A fitted model's guesses (not simulated directly).

Q: What does ML-r2SCAN+U give for MnIn$_2$TeO$_8$ [#65]?
A: The E$_{form}$ is -1.6 eV per atom.

Task: estimate the ML-r2SCAN+D3 result for amorphous As38Ga14Sb23S25 (remark: a learned potential made the glass).
Answer: predicted band gap excluding tail states 1.3 eV